Machine-learning estimates, not calculations

{"formula": "ordered Hf0.5Zr0.5O2", "sg": "Pc", "case": "Sc(Hf)-Zn(Zr) complex, alloy in an ordered configuration", "xc": "ML-estimated HSE06", "remark": "shallow levels aren't counted", "donor level (+/0) above E_v [eV]": 0.59}